Rough figures, taken from calculations and perturbed at random

Task: estimate the approximate HSE06 result for the C_O-Li_Ga complex in β-Ga2O3.
Answer: binding energy of the +2 complex 4.43 eV

Task: estimate the approximate r2SCAN result for As on interstitial sites in charge state +1 in SiO2 (α-quartz, unpaired electrons: 2) (remark: The lowest form's or the saddle's largest moves, in the smaller cell and then in HSE06, add up to over 0.8 Å, so HSE06's value is less sure).
Answer: migration enthalpy (along [0 0 1]) 0.46 eV

Q: What does approximate HSE06 give for substitutional Si on the Al site with C on the Al sublattice as its nearest neighbour in α-Al2O3 (remark: C_Al–Si_Al(-2) has rearranged away from the named sites; the host may rearrange around C_Al–Si_Al(-2))?
A: The distance of the -1/-2 level below the conduction band is 2.31 eV.

Task: estimate the approximate r2SCAN result for Br migration by the interstitial mechanism in GeO2 (space group P42/mnm) (rutile, charge +1).
Answer: migration enthalpy (along [0 0 1]) 0.17 eV